{"formula": "Sc3MgCu4", "sg": "Im-3m", "case": "(100) surface", "xc": "ML-r²SCAN", "adsorption energy of H by r2SCAN [eV]": -0.91}
{"formula": "NiFe2Al", "sg": "P4/mmm, tetragonal", "case": "(1 1 2) surface plane", "xc": "ML-r²SCAN", "adsorption energy of S by r2SCAN [eV]": -2.29}
{"formula": "TiWNi6", "sg": "P4/mmm, tetragonal", "case": "(1 1 2) surface plane", "xc": "ML-RPBE", "adsorption energy of O by RPBE [eV]": -1.17}
{"formula": "Sc5Ta3N8", "sg": "R-3m, rhombohedral", "case": "(0001) surface plane", "xc": "ML-RPBE", "adsorption energy of O by RPBE [eV]": -1.88}